| Formula | Space group | Theory | Cohesive energy per atom [eV atom⁻¹] |
|---|---|---|---|
| orthorhombic W15Ru48Mg | Fmm2 | ML-r2SCAN | 6.67 |
| monoclinic K2MgPaO4 | P2/m | ML-r2SCAN+rVV10 | 5.46 |
| trigonal Li2AgMoCl6 | P-31c | ML-r2SCAN+rVV10 | 3.51 |
| tetragonal W2Pd4Pt2B | I4/mmm | ML-r2SCAN | 5.63 |